# Estimates from a network trained on simulations for materials that may not exist (not first-principles results)

We ran ML-r2SCAN on ZrRu3B2 [P6/mmm] and found that its resistivity at 300 K is 44.7 μΩ cm.
We ran ML-r2SCAN on TbMnAl2 [#157] and found that its resistivity at 300 K is 65 μΩ cm.
We ran ML-r2SCAN on LaAl4 [#139] and found that its resistivity at 300 K is 24.2 μΩ cm.
When WNiP [P-62m] is calculated with ML-PBEsol + SOC, the resistivity at 300 K is 114 μΩ cm.
When Sc2FeZn5B2 [#127] is calculated with ML-PBEsol, the resistivity at 300 K is 59 μΩ cm.
When Y3ThGe7 [#26] is calculated with ML-r2SCAN, the resistivity at 300 K is 61 μΩ cm.
When Li3La3VSi5 [#129] is calculated with ML-PBEsol, the resistivity at 300 K is 99 μΩ cm.
We ran ML-r2SCAN on HfCoSi2 [#63] and found that its resistivity at 300 K is 23.6 μΩ cm.